Values estimated by a neural network for known or invented materials:

Crystal, Symmetry, Method, Bulk modulus [GPa]
Ba5Ni4Ga4, "I4/m, tetragonal", ML-DFT-r2SCAN, 34